Machine-learning estimates for materials that may not exist (not calculations):

Within ML-r2SCAN, a dilute Ge impurity in Ir (space group Fm-3m, #225) is found to have a heat of solution with respect to the pure elemental solute of 0.46 eV. Within ML-HSE06, Si23Ge3Te74 glass (remark: a learned potential made the glass) is found to have a predicted band gap (tail states excluded) of 1.61 eV. Within ML-r2SCAN, a (011)-oriented Cr3S4 surface (space group C2/m, #12) is found to have a r²SCAN adsorption energy of S of -0.16 eV. Within ML-r2SCAN+rVV10, 45ZrO2–31HfO2–24TiO2 glass (mol%) (remark: a learned potential made the glass) is found to have a density ρ of 6.43 g/cm3. Within an ML model of the study of adsorption in HSE06+D4 (starting from r2SCAN's structures), the (11-20) surface of Hf4Zr6Si3Sn2 (space group P-62m) is found to have an adsorption energy ΔE_C calculated with HSE06+D4 of 0.81 eV. Within ML-r2SCAN, a (0001)-oriented Pt56ZnFe15 surface (space group P-31m, #162) is found to have a r2SCAN Ead(CO) of -1.56 eV. a (10-10)-oriented VP surface (space group P63/mmc, #194) was studied in ML-RPBE, where its energy of nitrogen adsorption with the revised Perdew–Burke–Ernzerhof (RPBE) functional equals -0.04 eV. In4Ba8Nb5V7O36 (space group I-4m2) was studied in ML-r2SCAN, where its predicted band gap equals 0.06 eV.